Neural-network predictions for materials that may not exist (not calculations):

When a neutral Fe vacancy in FeIrSi2 [P-31m] (Fe-rich) is calculated with ML-DFT-r2SCAN, the defect formation enthalpy ΔH_f is 0.38 eV.
When a F_Se center in ordered Sb2Se1.5S1.5 [No. 26] (growth conditions most conducive to defect formation) is calculated with ML-r2SCAN+rVV10 with HSE06 band edges (remark: further charges may be stable), the energy of defect formation with the Fermi level at the gap centre is 0.33 eV.